Values estimated by a neural network for known or invented materials (not first-principles results):

When Pm-3m ScAl3(110) on I4/mcm RbN3(100) is calculated with ML-r2SCAN+rVV10 with HSE06 band edges (remark: this method failed a lab check), the electron barrier is 1.40 eV.